Calculated results with some random noise added

| compound | space group | case | theory | remark | result |
|---|---|---|---|---|---|
| monoclinic HfO2 | P21/c | C on O's site next to Sr on Hf's site | approximate DFT-HSE06 | C_O–Sr_Hf(+4) may not be converged | (+4/+2) level's depth below the conduction band minimum 3.3 eV |
| h-BN | P63/mmc | O on N's site next to a vacancy of N | approximate DFT-HSE06 | O_N–v_N(+1) has rearranged away from the named sites; O_N–v_N can rearrange into a lower defect | binding energy Eb (O_{N}• + V_{N}× → (O_{N}–V_{N})•, > 0 is attractive) 0.38 eV |